# Properties predicted by machine learning for possibly hypothetical materials

Calculations on SrCa5TiO8 (P21) with ML-TASK yield a predicted bandgap energy of 4.20 eV.
Calculations on a neutral S vacancy in Bi3BS6 (R-3) (S-rich) with ML-DFT (r2SCAN) yield a formation energy of 1.44 eV.
Calculations on Ca3GeSe4 (Pmm2) with ML-hybrid DFT (HSE06) yield a predicted bandgap energy of 1.69 eV.
With ML-DFT (r2SCAN), we obtain for Ga1 N2 (100) (P42/mmc, tetragonal) a work function of 4.75 eV.
Calculations on P63/mmc Re(10-10) on Fd-3m Ge(110), fit 2 with ML-r²SCAN+rVV10 (remark: this method failed a lab check) yield a work of separation W_sep of 3.35 J m⁻².
With ML-r²SCAN+D3, we obtain for melt-quenched amorphous GaAsSe (atomic ratio Ga:As:Se = 4:45:51) (remark: a learned potential made the glass) a formation energy of -0.06 eV atom⁻¹.
Calculations on N on Te's site in TeO3 (R-3c) with ML-r²SCAN with HSE06 band edges (remark: further charges may be stable) yield an ε(0/1-) − E_v of 2.01 eV.
With ML-hybrid DFT (HSE06), we obtain for Ba1 O15 Sc4 Te4 (P-1, triclinic) a predicted bandgap energy of 4.63 eV.
Calculations on Co3 O10 Pt4 Zn3 (R-3, rhombohedral) with ML-r²SCAN+U yield a m_e* of 0.79 mₑ.
Calculations on BaO(100) with a hexagonal MoTe2(0001) overlayer with ML-r²SCAN+rVV10 with HSE06 band edges yield a valence band offset E_v(MoTe2) − E_v(BaO) of -0.08 eV.
Calculations on Ca(001) on ZnF2(100) (rutile structure) with ML-r²SCAN+rVV10 (remark: this method failed a lab check) yield a work of separation W_sep of 2.65 J m⁻².
With ML-DD-RSH-CAM, we obtain for a V_O center in Hf1 Mg2 O4 (Pbam, orthorhombic) (remark: further charges may be stable) an ε(1+/0) − E_v of 5.27 eV.
With ML-DFT (r2SCAN), we obtain for Mg3Al6Zn8As4Se14 (P21) (at 300 K) a monoisotopic lattice thermal conductivity of 8.8 W/(m·K).
Calculations on melt-quenched amorphous HfTeS (atomic ratio Hf:Te:S = 40:28:32) with ML-r²SCAN+rVV10 (remark: a learned potential made the glass) yield a gravimetric density of 8.43 g/cm^3.
With ML-r²SCAN with HSE06's shift, we obtain for melt-quenched amorphous La–Hf–O–N (25 at.% La, 15.3 at.% Hf, 42.3 at.% O and 17.3 at.% N) (remark: a learned potential made the glass; this method failed a lab check) a predicted E_Tauc of 3.38 eV.
Calculations on melt-quenched amorphous Te–O–N (34.6 at.% Te, 57.5 at.% O and 7.8 at.% N) with an ML model of a learned potential yield a specific mass of 4.73 g/cm^3.